## melt-quenched amorphous Ge-Ta-O-N (cation ratio Ge:Ta = 90:10, N/(N+O) = 0.36)
an ML model of a learned potential results
mass density (ρ): 4.4 g/cc

## amorphous Sb15Ge8S77
an ML model of a learned potential results
mass density (ρ): 2.9 g/cc

## melt-quenched amorphous Ga–Si–Te (28 at.% Ga, 27 at.% Si and 45 at.% Te)
an ML model of a learned potential results
mass density (ρ): 4.6 g/cc

## amorphous Si55La45 oxide
an ML model of a learned potential results
mass density (ρ): 4.3 g/cc